Q: What does ML-r2SCAN+rVV10 give for Ba5OS4 (space group I4)?
A: The mh* (ab plane) is 1.64 mₑ.